Estimates, from a fitted model

Columns: ML-estimated formation enthalpy per atom [eV/atom]; ML-estimated thermal conductivity κ [W/(m K)]; ML-estimated Debye temperature [K]; ML-estimated shear modulus G [GPa]
Eu3Hg2, -0.50 7.9 130 14.1
Si4Y5, -0.85 2.23 370 46.3
KZn2Br5, -1.37 0.68 140 6.9
YbSi2HO5, -2.90 3.29 410 36.2
Gd2HoSi2ClO8, -3.53 2.25 420 56
AsH7N2O2, -0.61 1.68 320 9.1
Ca4CrP2O12, -2.95 2.55 480 38.3
Al2NiTe4, -0.50 2.56 190 17.2